Rough figures, taken from calculations and perturbed at random.

The entry for diffusion of O-site S via O vacancies in wurtzite BeO (charge state 0) (remark: At the highest saddle the closed shell isn't the lowest electronic state) records the approximate r²SCAN upper bound on the migration barrier (in all three dimensions) as about 5.40 eV.
The approximate r²SCAN+rVV10 with HSE06 band edges result for the hole barrier from the lower sheet into the upper of LaOBr on In2Se3-tet (remark: this method failed a lab check: barrier for holes) is 2.2 eV.
The entry for As hopping between interstitial positions in polar orthorhombic HfO2 (charge state +5) records the approximate r²SCAN migration barrier (along [0 0 1]) as 2.5 eV.
The approximate r²SCAN+rVV10 with HSE06 band edges conduction offset (film less substrate) for tetragonal Sr2TiO4(001) on top of trigonal ZrSe2(0001) is 2.75 eV.
With exchange and correlation described by approximate HSE, the partition energy (inside Si0.5Ge0.5 less inside Si) for C in place of Ge or Si at the interface of Si0.5Ge0.5 on Si(111) (1.95×10¹⁴ per cm²) (remark: the alloy is an ordered stand-in) is 0.0 eV.
The approximate r²SCAN value of the energy relative to the main interface site (in place of Ge, in the interior of Ge) for Pb substituting for Ge at the interface between GaAs and the Ge(110) substrate (areal density 1.46 × 10¹⁴ cm⁻²) is about 0.1 eV.
Entry for diffusion of Ti-site Mg via Ti vacancies in hcp Ti: approximate r²SCAN top of the highest hop in which the guest moves = about 0.34 eV.
